Estimates, from a fitted model

For each compound: ML-estimated band gap [eV]; ML-estimated compression modulus [GPa]
RuSSb2, 0.43 94
Rb2CuCl1.3I0.7Br2 (Cmce), 1.65 16.8
Sr2P4WS4O23, 3.25 35.4
GeNa2S3, 3.18 26.8
La3As0.5P0.5S5Br2, 2.83 45.3
AlO4SnY, 3.35 102
Bi2Se2.44Te0.56, 0.28 41.9
Gd0.9Eu0.1H3O3, 5.56 70